Estimates for ideal, clean interfaces

- VIr<sub>3</sub>(111) [Pm-3m] with an Al(111) [Fm-3m] overlayer: ML-estimated r²SCAN+rVV10 work of separation 5 J/m2
- F-43m ZnSe(111)B on Fm-3m PbTe(111): ML-estimated r²SCAN+rVV10 work of separation 0.7 J/m2
- BaTe(100) [Fm-3m] with an Au(111) [Fm-3m] overlayer: ML-estimated r²SCAN+rVV10 (remark: this method failed a lab check: work of separation) work of separation 0.9 J/m2
- F-43m AlP(110) on Pnma Ca3SiO(001): ML-estimated r²SCAN+rVV10 work of separation 1.1 J/m2
- Sr<sub>2</sub>PdO<sub>3</sub>(001) [Immm] with a BaNb<sub>2</sub>O<sub>6</sub>(010) [C222<sub>1</sub>] overlayer: ML-estimated r²SCAN+rVV10 work of separation 0.6 J/m2
- NdCd(110) [Pm-3m] with a W<sub>2</sub>C(010) [Pbcn] overlayer: ML-estimated r²SCAN+rVV10 work of separation 3.5 J/m2
- F-43m InP(110) on C2221 Y3TaO7(100): ML-estimated r²SCAN+rVV10 work of separation 0.9 J/m2
- CuI(10-10) [P6<sub>3</sub>mc] with a Sr<sub>3</sub>SiO<sub>5</sub>(101) [P4/ncc] overlayer: ML-estimated r²SCAN+rVV10 work of separation 0.8 J/m2
- YbHg(111) [Pm-3m] with a FeNi<sub>3</sub>(111) [Pm-3m] overlayer: ML-estimated r²SCAN+rVV10 work of separation 2.6 J/m2
- SnS<sub>2</sub>(0001) [P-3m1] with a Cu(100) [Fm-3m] overlayer: ML-estimated r²SCAN+rVV10 (remark: this method failed a lab check: work of separation) work of separation 1.4 J/m2
- RuAl(100) [Pm-3m] with an Y<sub>2</sub>C(0001) [R-3m] overlayer: ML-estimated r²SCAN+rVV10 work of separation 4 J/m2
- Re(0001) [P6<sub>3</sub>/mmc] with a CoGa(110) [Pm-3m] overlayer: ML-estimated r²SCAN+rVV10 work of separation 4.2 J/m2
- α-MoB-structured MoB(110) covered by Nb(110): ML-estimated r²SCAN+rVV10 (remark: this method has passed no lab check, and failed one on pairs that react) work of separation 4.4 J/m2
- Pm-3n W(100) on Im-3m V(111): ML-estimated r²SCAN+rVV10 work of separation 5.9 J/m2
- P63/mcm Zr5Si3(0001) on R-3m Sr2NBr(0001): ML-estimated r²SCAN+rVV10 (remark: this method failed a lab check: work of separation) work of separation 1 J/m2
- PtO<sub>2</sub>(100) [Pnnm] with a FePd(101) [P4/mmm] overlayer: ML-estimated r²SCAN+rVV10 (remark: this method failed a lab check: work of separation) work of separation 3.8 J/m2
- SrRuO<sub>3</sub>(010) [Pnma] with a LaRu<sub>2</sub>(100) [Fd-3m] overlayer: ML-estimated r²SCAN+rVV10 work of separation 4.1 J/m2
- VIr<sub>3</sub>(100) [Pm-3m] with a La(0001) [P6<sub>3</sub>/mmc] overlayer: ML-estimated r²SCAN+rVV10 work of separation 4.1 J/m2
- P21/m Nb2Se3(10-1) on R-3m RbTmS2(0001): ML-estimated r²SCAN+rVV10 (remark: this method failed a lab check: work of separation) work of separation 0.3 J/m2
- Fm-3m PtSn2(110) on Pm-3m TmTl(111): ML-estimated r²SCAN+rVV10 work of separation 2 J/m2
- BaBiO<sub>3</sub>(10-1) [C2/m] with a PbSe(110) [Fm-3m] overlayer: ML-estimated r²SCAN+rVV10 work of separation 0.8 J/m2
- PrMg(111) [Pm-3m] with a TiSi<sub>2</sub>(010) [Fddd] overlayer: ML-estimated r²SCAN+rVV10 work of separation 2.6 J/m2
- Ti<sub>3</sub>Ge(101) [I-4] with an IrGe(001) [Pnma] overlayer: ML-estimated r²SCAN+rVV10 work of separation 3.9 J/m2
- ZrRu(110) [Pm-3m] with a NiSb(10-10) [P6<sub>3</sub>/mmc] overlayer: ML-estimated r²SCAN+rVV10 work of separation 2.7 J/m2
- Fe(100) [Im-3m] with a TaNi<sub>2</sub>(112) [I4/mmm] overlayer: ML-estimated r²SCAN+rVV10 work of separation 4.4 J/m2
- MnPt(001) [P4/mmm] with a Ca(111) [Fm-3m] overlayer: ML-estimated r²SCAN+rVV10 work of separation 2.8 J/m2
- Dy<sub>2</sub>O<sub>2</sub>Te(103) [I4/mmm] with an InGaP<sub>2</sub>(100) [P-4m2] [zincblende (110)] overlayer: ML-estimated r²SCAN+rVV10 work of separation 0.8 J/m2
- Sc<sub>2</sub>O<sub>2</sub>S(0001) [P6<sub>3</sub>/mmc] with an Y<sub>3</sub>TaO<sub>7</sub>(110) [C222<sub>1</sub>] overlayer: ML-estimated r²SCAN+rVV10 work of separation 2.1 J/m2
- Pm-3m HoHg(111) on Fm-3m DyH2(110): ML-estimated r²SCAN+rVV10 work of separation 1.7 J/m2
- Pm-3m HfRu(110) on Pnma YF3(010): ML-estimated r²SCAN+rVV10 (remark: this method failed a lab check: work of separation) work of separation 1.1 J/m2
- TiAl<sub>3</sub>(112) [I4/mmm] with a HoMg(110) [Pm-3m] overlayer: ML-estimated r²SCAN+rVV10 work of separation 2.3 J/m2
- ZnO(10-10) [P6<sub>3</sub>mc] with a Nb<sub>3</sub>Pt(111) [Pm-3n] overlayer: ML-estimated r²SCAN+rVV10 (remark: this method failed a lab check: work of separation) work of separation 2.6 J/m2